ML-r2SCAN+rVV10 with HSE06 band edges predicts that NiAl(110)/monolayer PtTe<sub>2</sub> (remark: this method failed a lab check) has an electron barrier of 0.86 eV.

ML-PBEsol+U gives NiCaO<sub>2</sub> (P321) an electronic permittivity of 5.13.

ML-r2SCAN+rVV10 predicts that amorphous As39Ge31Te30 (remark: a learned potential made the glass) has a formation energy of 0.09 eV/atom.

ML-HSE06+SOC gives GaSb/In0.625Ga0.375As0.6875Sb0.3125 on InP(001) (remark: this method failed a lab check) a hole barrier from the first layer into the second of 0.40 eV.

ML-PBEsol gives the (11-22) AlRh<sub>3</sub>Pr<sub>2</sub> surface (P6<sub>3</sub>/mmc) a work function of 3.41 eV.

ML-r2SCAN+U and HSE06 gives Mn<sub>2</sub>Zn<sub>2</sub>O<sub>5</sub> (Pbam) a static permittivity of 13.3.

ML-r2SCAN+rVV10 predicts that In<sub>2</sub>Ba<sub>3</sub>As<sub>4</sub> (C2/c) has a hole mass of 0.39 m_e.

ML-r²SCAN gives the Al<sub>2</sub>O<sub>3</sub>/largely disordered MnPb interface, interfacial oxygen 2 nm⁻² (remark: a learned potential made the glass; this method failed a lab check) an effective work function of 4.41 eV.

ML-r2SCAN+rVV10 with HSE06 band edges gives the MgCu<sub>2</sub>(111) [Fd-3m]/MoSe<sub>2</sub>(0001) [P6<sub>3</sub>/mmc] contact (remark: this method failed a lab check) an electron barrier of 0.49 eV.

ML-r2SCAN+rVV10 predicts that Ga<sub>3</sub>Se (R-3m) has a shear modulus of 30.7 GPa.

ML-r²SCAN gives Mn<sub>4</sub>Tb<sub>3</sub>CaO<sub>12</sub> (P4/mbm) a shear modulus of 88 GPa.

ML-r²SCAN gives Rb<sub>7</sub>V<sub>2</sub>SiBiO<sub>13</sub> (Pban) a mean electron mass of 1.85 m_e.

ML-r2SCANh predicts that ThBiAcO<sub>6</sub> (Imm2) has an electronic permittivity of 4.38.

ML-r2SCAN+rVV10 gives Se<sub>0.59</sub>In<sub>0.28</sub>Ge<sub>0.13</sub> glass (remark: a learned potential made the glass) a formation energy of -0.46 eV/atom.

ML-r²SCAN gives Gd<sub>4</sub>Te<sub>7</sub> (P-4m2) (remark: without LO-TO splitting) a top optical phonon of 166 cm-1.

an ML model of a dielectric-dependent hybrid+SOC gives a SrZr<sub>0.5</sub>Sn<sub>0.5</sub>O<sub>3</sub>/BaTiO<sub>3</sub> heterostructure, strained to PbSnO<sub>3</sub> (001) (remark: this method failed a lab check) a hole barrier from the first layer into the second of -1.01 eV.